Surrogate-model predictions

compound & functional & remark & work of separation [J/m²] \\
\hline
P6/mmm ScB2(10-11) on Pmmn Cu3Sn(021) & surrogate r2SCAN+rVV10 & - & 2.64 \\
CaCu5-type YCo$_5$(10$\bar{1}$0)/cubic GaP(100) & surrogate r2SCAN+rVV10 & this method failed a lab check: work of separation & 3.32 \\
Pm-3m PrMg(110) on Cmcm ScGe(111) & surrogate r2SCAN+rVV10 & - & 1.76 \\
tetragonal Ti$_4$O$_5$(100)/face-centered cubic Al(100) & surrogate r2SCAN+rVV10 & - & 1.84 \\
monoclinic HfS$_3$(001)/rhombohedral InSe(0001) & surrogate r2SCAN+rVV10 & - & 0.28 \\
B2 NdHg(100)/tetragonal TiH$_2$(101) & surrogate r2SCAN+rVV10 & - & 1.9 \\
hexagonal Ti(10$\bar{1}$0)/cubic SrTe(100) & surrogate r2SCAN+rVV10 & this method failed a lab check: work of separation & 1.41 \\
cubic TaC(100)/cubic LaH$_2$(110) & surrogate r2SCAN+rVV10 & - & 1.43 \\
body-centered cubic Na(100)/bcc Cs(110) & surrogate r2SCAN+rVV10 & - & 0.25 \\
P-62m TaN(10-10) on Fm-3m AgBr(110) & surrogate r2SCAN+rVV10 & this method failed a lab check: work of separation & 1.98 \\
anti-ThCr2Si2-type Gd$_2$BiO$_2$(101)/hexagonal BaAg$_5$(11$\bar{2}$1) & surrogate r2SCAN+rVV10 & - & 1.11 \\
TiSi$_2$(010) [Fddd]/delafossite PtCoO$_2$(11$\bar{2}$0) & surrogate r2SCAN+rVV10 & - & 3.15 \\
tetragonal CrO$_2$(110)/trigonal CuScS$_2$(11$\bar{2}$0) & surrogate r2SCAN+rVV10 & this method failed a lab check: work of separation & 1.6 \\
face-centered cubic Pt(100)/monoclinic Nb$_2$Se(100) & surrogate r2SCAN+rVV10 & - & 3.63 \\
tetragonal Pt$_2$Si(112)/tetragonal Bi$_2$O$_2$Se(103) & surrogate r2SCAN+rVV10 & this method failed a lab check: work of separation & 1.21 \\
Pm-3m Ba3SnO(100) on Pm-3m YAg(100) & surrogate r2SCAN+rVV10 & - & 1.53 \\
ζ-Fe2N-type V$_2$C(110)/orthorhombic CuSe$_2$(010) & surrogate r2SCAN+rVV10 & - & 4.7 \\
cubic Co$_2$MnGa(100)/CsCl-type HoRh(111) & surrogate r2SCAN+rVV10 & - & 3.9 \\
CsCl-type HoRh(111)/hexagonal MnTe(0001) & surrogate r2SCAN+rVV10 & this method failed a lab check: work of separation & 1.94 \\
hexagonal ZrNi$_3$(0001)/body-centered cubic Ta(111) & surrogate r2SCAN+rVV10 & - & 4.26 \\
P6/mmm YB2(11-20) on Cmcm Hf3AlN(010) & surrogate r2SCAN+rVV10 & - & 3.08 \\
face-centered cubic Al(100)/rhombohedral RbLuS$_2$(0001) & surrogate r2SCAN+rVV10 & this method failed a lab check: work of separation & 0.29 \\
TiSi$_2$(001) [Fddd]/γ-Ni(100) & surrogate r2SCAN+rVV10 & - & 5.05 \\
Cu3Au(111) on Zr-ended SrZrO3(010) (orthorhombic perovskite structure) & surrogate r2SCAN+rVV10 & this method failed a lab check: a work of adhesion's change between two substrates & 1.13 \\
cubic ThN(100)/hexagonal YCu$_5$(10$\bar{1}$0) & surrogate r2SCAN+rVV10 & - & 2.19 \\
Pm-3m LaPb3(111) on Pm-3n Nb3Pt(111) & surrogate r2SCAN+rVV10 & - & 2.77 \\
In(101) on Ta2O5(100) (B-type pentoxide structure) & surrogate r2SCAN+rVV10 & this method failed a lab check: a work of adhesion's change between two substrates & 0.54 \\
orthorhombic SiS$_2$(100)/rhombohedral La$_4$Ti$_3$O$_{12}$(01$\bar{1}$2) & surrogate r2SCAN+rVV10 & - & 0.25 \\
tetragonal Ta$_2$Ni(101)/body-centered cubic Ta(110) & surrogate r2SCAN+rVV10 & - & 4.77 \\
tetragonal MoO$_2$(101)/orthorhombic Ti$_3$B$_4$(001) & surrogate r2SCAN+rVV10 & - & 3.25 \\
monoclinic Cu$_6$Sn$_5$(001)/CsCl-type ErMg(110) & surrogate r2SCAN+rVV10 & - & 2.59 \\
orthorhombic Cu$_3$Ge(100)/hexagonal TiB$_2$(0001) & surrogate r2SCAN+rVV10 & - & 4.31 \\